Surrogate-model predictions

Q: What does estimated r2SCAN+rVV10 give for RuAl(111) on ScPt3(111)?
A: The separation work is 3.97 J m-2.

Task: estimate the estimated r2SCAN+rVV10 result for TaSi2(10-11) on PrHg(111).
Answer: separation work 2.57 J m-2

Q: What does estimated r2SCAN+rVV10 give for Cs(100) on Cu3Au(111)?
A: The separation work is 1.19 J m-2.

Q: What does estimated r2SCAN+rVV10 give for SmRh(100) on Rb2PtCl6(111) (remark: this method failed a lab check: work of separation)?
A: The separation work is 1.93 J m-2.

Q: What does estimated r2SCAN+rVV10 give for HfGe2(010) on Y2C3(100)?
A: The separation work is 2.49 J m-2.

Task: estimate the estimated r2SCAN+rVV10 result for Tm(10-10) on GeS(100) (remark: this method failed a lab check: work of separation).
Answer: separation work 2.81 J m-2

Task: estimate the estimated r2SCAN+rVV10 result for P63/mmc Zr2InN(0001) on P63mc ZnO(0001)A (remark: this method failed a lab check: work of separation).
Answer: separation work 4.02 J m-2

Q: What does estimated r2SCAN+rVV10 give for TiSi2(111) (Fddd) on Ag2F(10-10)?
A: The separation work is 1.71 J m-2.

Q: What does estimated r2SCAN+rVV10 give for a film of K(110) on SrHfO3(001) (remark: this method failed a lab check: a work of adhesion's change between two substrates)?
A: The ideal work of separation (W_sep) is 0.57 J m-2.

Q: What does estimated r2SCAN+rVV10 give for Ni3Sn4(100) on BaH2(100) (remark: this method failed a lab check: work of separation)?
A: The separation work is 1.76 J m-2.

Task: estimate the estimated r2SCAN+rVV10 result for GaP(100) on SrTiO3(100).
Answer: separation work 1.37 J m-2

Task: estimate the estimated r2SCAN+rVV10 result for Ta2C(0001) on body-centered cubic W(110).
Answer: separation work 6.03 J m-2

Q: What does estimated r2SCAN+rVV10 give for a film of Co(0001) on K-terminated KMgF3(001) (remark: this method failed a lab check: a work of adhesion's change between two substrates)?
A: The ideal work of separation (W_sep) is 0.34 J m-2.

Q: What does estimated r2SCAN+rVV10 give for Pt2Si3(0001) on Ho2O2Se(0001) (remark: this method failed a lab check: work of separation)?
A: The separation work is 2.46 J m-2.

Task: estimate the estimated r2SCAN+rVV10 result for AcH2(111) on PbSe(100) (remark: this method failed a lab check: work of separation).
Answer: separation work 1.15 J m-2

Q: What does estimated r2SCAN+rVV10 give for Nb3Al2C(100) on BP(110) (remark: this method failed a lab check: work of separation)?
A: The separation work is 2.65 J m-2.

Q: What does estimated r2SCAN+rVV10 give for LaRh(010) on TlBiTe2(0001) (remark: this method failed a lab check: work of separation)?
A: The separation work is 0.97 J m-2.

Q: What does estimated r2SCAN+rVV10 give for BAs(111)A on Ba2NF(0001)?
A: The separation work is 0.77 J m-2.

Task: estimate the estimated r2SCAN+rVV10 result for Cu2GeTe3(101) on ThNi2(0001).
Answer: separation work 2.66 J m-2

Q: What does estimated r2SCAN+rVV10 give for SnNb2O6(100) on Sr4P2O(101)?
A: The separation work is 1.24 J m-2.

Q: What does estimated r2SCAN+rVV10 give for Pm-3m Cu3Au(110) on Fm-3m BaF2(111) (remark: this method failed a lab check: work of separation)?
A: The separation work is 0.69 J m-2.

Q: What does estimated r2SCAN+rVV10 give for Ta3AlC2(0001) on BaTe(100) (remark: this method failed a lab check: work of separation)?
A: The separation work is 1.3 J m-2.

Q: What does estimated r2SCAN+rVV10 give for Mo3Te4(11-20) on Nb3Al2C(110)?
A: The separation work is 1.81 J m-2.

Q: What does estimated r2SCAN+rVV10 give for Ti2AlN(0001) on Ar(111) (remark: this method failed a lab check: work of separation)?
A: The separation work is 0.21 J m-2.